Be5STe4 [I-4] was studied in ML-r²SCAN+rVV10, where its estimated band-gap energy equals 2.41 eV. Within ML-DFT-r2SCAN, Sc₂Hf₄ZrPaP₈ [P4/mmm] is found to have an estimated band-gap energy of 0.00 eV. Ba2Ga12Re3B5 [C2] was studied in ML-DFT-r2SCAN, where its estimated band-gap energy equals 0.00 eV. Ba₅Cu₆ [Imm2] was studied in ML-DFT-r2SCAN, where its estimated band-gap energy equals 0.00 eV.